Values estimated by a neural network for real and hypothetical materials (not first-principles results):

Calculations on 1L WSe$_{2}$/Pt(111) with ML-r2SCAN+rVV10 with HSE06 band edges (remark: this method failed a lab check) yield an electron barrier of 1.17 eV.

With ML-r2SCAN+rVV10 with HSE06 band edges, we obtain for 1L TiS$_{3}$/TiTe$_{2}$ (remark: this method failed a lab check) an electron barrier of 0.41 eV.

Calculations on 1L MoS$_{2}$/NiTe$_{2}$ with ML-r2SCAN+rVV10 with HSE06 band edges (remark: this method failed a lab check) yield an electron barrier of 0.54 eV.

With ML-r2SCAN+rVV10 with HSE06 band edges, we obtain for monolayer WSSe (S side down) on ZrSiTe (remark: this method failed a lab check) an electron barrier of 0.94 eV.